A fitted model's guesses for possibly hypothetical materials

- junction between aluminum arsenide and InxAl1−xP (x = 0.6875), coherently strained to (001)-oriented Al0.375Ga0.625As: ML-HSE06+SOC (remark: this method failed a lab check) valence band discontinuity ΔEv (positive if higher in AlAs) 0.02 eV
- junction between Si1−xGex (x = 0.34375) and Si1−xGex (x = 0.25), coherently strained to (110)-oriented Ge: ML-HSE06+SOC (remark: this method failed a lab check) valence band discontinuity ΔEv (positive if higher in Si0.65625Ge0.34375) 0.05 eV
- junction between AlxGa1−xAs (x = 0.5) and Al0.125Ga0.875As0.6875Sb0.3125, coherently strained to (001)-oriented InP: ML-HSE06+SOC (remark: this method failed a lab check) valence band discontinuity ΔEv (positive if higher in Al0.5Ga0.5As) -0.39 eV
- junction between AlxGa1−xAs (x = 0.0625) and InxAl1−xP (x = 0.375), coherently strained to (001)-oriented GaP: ML-HSE06+SOC (remark: this method failed a lab check) valence band discontinuity ΔEv (positive if higher in Al0.0625Ga0.9375As) 0.87 eV